Output of a DFT surrogate for known or invented materials (not first-principles results):

## intermetallic Tl6Pd2Pt (P1, triclinic)
ML-DFT (r2SCAN) results
Poisson ratio: 0.38

## SrSi(BO3)2 (R-3)
ML-DFT (r2SCAN) results
bulk over shear modulus: 2.0